Ba1 Ge1 Se2 (space group Pc, No. 7); ML-r2SCAN meta-GGA; predicted bandgap: 1.44 eV
Al3Zn6GaPt4 (space group P42/mmc); ML-r2SCAN meta-GGA; predicted bandgap: 0.00 eV
Hf7 Mo2 N14 V10 (space group Cm, No. 8); ML-r2SCAN meta-GGA; predicted bandgap: 0.00 eV
Cu4 Fe1 La1 (space group Cmmm, No. 65); ML-r2SCAN meta-GGA; predicted bandgap: 0.00 eV
Ce1 N2 Sr1 (space group P6_3/mmc, No. 194); ML-r2SCAN meta-GGA; predicted bandgap: 1.37 eV
As1 B1 Cs1 Nb1 O6 (space group Pna2_1, No. 33); ML-r2SCAN meta-GGA; predicted bandgap: 3.46 eV
Ga3 K1 Mo1 (space group Cm, No. 8); ML-r2SCAN meta-GGA; predicted bandgap: 0.00 eV
Hf1 O12 Ta6 (space group Imm2, No. 44); ML-r2SCAN meta-GGA; predicted bandgap: 0.28 eV